# Output of a DFT surrogate (not simulated directly)

According to ML-r²SCAN, monoclinic LaSc<sub>2</sub>Ta<sub>3</sub>V<sub>9</sub>Se<sub>10</sub> [C2/m, No. 12] has a plasma frequency of 1.54 eV.
At the ML-r²SCAN level, Zr2CoZn [P4/mmm] shows a plasma frequency of 3.03 eV.